Approximate values: calculated results with some random noise added.

The approximate DFT-HSE06 data give the binding energy (positive if they attract) (between neutral defects) for the Al_Hf–Ti_Hf complex in monoclinic HfO2 (P2_1/c) as about 0.07 eV.
With exchange and correlation described by approximate DFT-r2SCAN, the binding energy (positive if they attract) (N_O(+1) + Si_La(+1) → N_O–Si_La(+2)) for N on O's site next to Si on La's site in hexagonal La2O3 (P-3m1) (remark: the host may rearrange around N_O(+1)) is 0.33 eV.
According to approximate r2SCAN+rVV10 with HSE06 band edges, the conduction offset (film less substrate) for P63/mmc LaSeF(0001) on I4/mmm Sr4P2O(101) equals -0.94 eV.
With exchange and correlation described by approximate DFT-r2SCAN, the lowest energy found relative to the nearest pair (charge 0, 4.2 Å apart) for the F_O–N_O complex in baddeleyite (ZrO2) is -0.02 eV.
Estimated segregation energy (from the interior of Si0.5Ge0.5) for Na as an interstitial at the interface of Si0.5Ge0.5 on Si(111) (1.95×10¹⁴ per cm²) (remark: the alloy is an ordered stand-in) (approximate DFT-HSE06): about 0.00 eV.
Approximate PBE0 puts the transition level above valence band (+1/0) for a Li_Mg center in Mg1 O1 at about 0.29 eV.
Checked the approximate DFT-r2SCAN free energy of segregation to grain boundaries for the Ti(Br) alloy at 750 K and got about -0.99 eV.
The approximate DFT-HSE06 data give the transition level above valence band (+1/0) for the N_Si–Zn_Si complex in Si (remark: at or just beyond a band edge in HSE06) as 0.06 eV.
For reference, the approximate DFT-HSE06 metastable transition level below conduction band (0/-1) for the Ti_Si–O_i complex in 4H-SiC (P6_3mc) is about 0.33 eV.
The predicted partition energy (inside Al0.25Ga0.75N less inside GaN) for S in place of N at the interface of Al0.25Ga0.75N on GaN(0001) (2.85×10¹⁴ per cm²), using approximate DFT-r2SCAN, is about -0.10 eV.
For Si0.375Ge0.625/Si on Si(001), the approximate HSE06 with spin–orbit coupling electron barrier from the first layer into the second is -0.37 eV.
